{"formula": "LaNi3 on diamond(111)", "xc": "ML-r²SCAN with HSE06 band edges", "remark": "this method failed a lab check", "ΦBn [eV]": 3.98}
{"formula": "amorphous In2Sn2O7/GaN interface", "xc": "ML-r²SCAN with hybrid band edges", "remark": "a learned potential made the glass; this method failed a lab check", "conduction band offset (CBO, In2Sn2O7 relative to GaN) [eV]": -1.35}